tetragonal GdCu2O4 in I41/a was studied in ML-DFT-r2SCAN, where its basal-plane hole effective mass equals 9 m₀.
Ba2CaTi3O9 in P4/mmm was studied in ML-DFT-r2SCAN, where its basal-plane hole effective mass equals 1.8 m₀.
tetragonal CsKTl2Te2 in P4mm was studied in ML-r²SCAN+rVV10, where its basal-plane hole effective mass equals 0.6 m₀.
Within ML-r²SCAN+U, rhombohedral Sr2GaV3O8 in R-3 is found to have a basal-plane hole effective mass of 10 m₀.
Within ML-DFT-r2SCAN, LaHoO2Po in I4mm is found to have a basal-plane hole effective mass of 0.28 m₀.
rhombohedral Sr4Ru3SiO12 in R-3m was studied in ML-DFT-r2SCAN, where its basal-plane hole effective mass equals 4 m₀.
trigonal MgBiRuO6 in P-31c was studied in ML-DFT-r2SCAN, where its basal-plane hole effective mass equals 4 m₀.
Within ML-r²SCAN+U, tetragonal Rb2CrSnO6 in P4/mmm is found to have a basal-plane hole effective mass of 2.3 m₀.
trigonal Sr3ZnTa2O9 (strontium zinc tantalate) in P-3m1 was studied in ML-DFT-r2SCAN, where its basal-plane hole effective mass equals 1.5 m₀.
Within ML-DFT-r2SCAN, tetragonal SrCaO2 in I-42d is found to have a basal-plane hole effective mass of 4 m₀.
rhombohedral ZnGaBO4 in R3 was studied in ML-DFT-r2SCAN, where its basal-plane hole effective mass equals 6 m₀.
Within ML-DFT-r2SCAN, rhombohedral BaZr(BO3)2 (barium zirconium borate) in R-3 is found to have a basal-plane hole effective mass of 1.8 m₀.
Within ML-r²SCAN+rVV10, tetragonal Rb2SnIH3 in I4mm is found to have a basal-plane hole effective mass of 0.3 m₀.
tetragonal SrMnSn2O6 in P42mc was studied in ML-r²SCAN+U, where its basal-plane hole effective mass equals 5 m₀.
Within ML-r²SCAN+U, tetragonal Ca2Fe7O12 in I41/amd is found to have a basal-plane hole effective mass of 4 m₀.
Within ML-r²SCAN+U, tetragonal SrCoF4 in I4/mcm is found to have a basal-plane hole effective mass of 22 m₀.